# Values estimated by a neural network for possibly hypothetical materials (not calculations)

Calculations on CoSiSe$_3$ (space group C2/m) with ML-r²SCAN+rVV10 yield an isotopically pure average lattice thermal conductivity at 300 K (r2SCAN, BTE) of 10.3 W/(m·K).

With ML-r²SCAN, we obtain for Hg$_4$ZnS$_5$ (space group R3m) an isotopically pure average lattice thermal conductivity at 300 K (r2SCAN, BTE) of 0.63 W/(m·K).